Values estimated by a neural network for possibly hypothetical materials (not first-principles results).

ML-r²SCAN with HSE06 band edges run on LaRu2 on boron arsenide (001) (remark: this method failed a lab check) finished: electron barrier = 1.22 eV
ML-DFT (r2SCAN) run on indium gallium arsenide (In2GaAs3) (I-4m2, tetragonal) finished: electronic permittivity by r2SCAN = 12.9
ML-r²SCAN+U run on nickel zirconium oxide (NiZrO3) (R3c, rhombohedral) finished: estimated band gap = 3.95 eV
ML-DFT (r2SCAN) run on Cd3Fe on amorphous HfO2 with 2 O/nm² between them (remark: a learned potential made the glass) finished: unrelaxed work of separation = 1.72 J/m²